Surrogate-model predictions

estimated HSE06 predicts that Y occupying one Ca site and the F vacancy on neighbouring sites in fluorite CaF2 (remark: shallow levels aren't counted) has a transition level for +1/0 relative to the VBM of 7.47 eV.

ML-predicted HSE06 gives a nearest-neighbor pair of a Sc_Hf substitution and nitrogen substituting for oxygen in ferroelectric orthorhombic HfO2 (remark: shallow levels aren't counted) a 0/-1 level, VBM-referenced of 2.19 eV.

ML-HSE06 gives the first-neighbour pair formed by substitutional Y on the Zr site and the O_i defect in monoclinic ZrO2 (remark: shallow levels aren't counted) a (+2/+1) level measured from the valence band maximum of 0.43 eV.

ML-estimated HSE06 predicts that interstitial Co next to interstitial O in 4H-SiC (remark: shallow levels aren't counted) has a +1/-1 ionization level above the VBM of 2.17 eV.

ML-estimated HSE06 gives interstitial N beside Ta on the Mo site in bulk 2H-MoS2 (remark: shallow levels aren't counted) a 0/-1 charge-state transition energy above the VBM of 1.15 eV.

ML-estimated HSE06 predicts that Al on Sc's site next to a vacancy of Sc in cubic Sc2O3 (Ia-3) (remark: shallow levels aren't counted) has a thermodynamic charge transition level (0/-3) from the valence band of 1.85 eV.

ML-estimated HSE06 gives a complex of a lanthanum atom occupying a silicon site and nitrogen in place of one oxygen atom in sinoite (Si2N2O) (remark: shallow levels aren't counted) a transition level above valence band (0/-1) of 2.41 eV.

ML-HSE06 predicts that germanium at a beryllium site beside silver at a beryllium site in wurtzite BeO (P63mc) (remark: shallow levels aren't counted) has a thermodynamic charge transition level (+1/-1) from the valence band of 5.63 eV.

surrogate HSE06 predicts that Cd on Al's site next to Cl on O's site in corundum (Al2O3) (remark: shallow levels aren't counted) has a (+1/0) level measured from the valence band maximum of 0.8 eV.

ML-predicted HSE06 predicts that Mn on Al's site next to Mn on Al's site in wurtzite AlN (P63mc) (remark: shallow levels aren't counted) has a +2/+1 level, VBM-referenced of 0.77 eV.

ML-estimated HSE06 gives Y on B's site next to interstitial Ni in cubic BN (remark: shallow levels aren't counted) a -1/-2 level, VBM-referenced of 5.43 eV.

estimated HSE06 predicts that the nearest-neighbour configuration of substitutional Sc on the Ti site and Ca at a site normally held by Ti in rutile TiO2 (remark: shallow levels aren't counted) has a thermodynamic charge transition level (0/-1) from the valence band of 0.45 eV.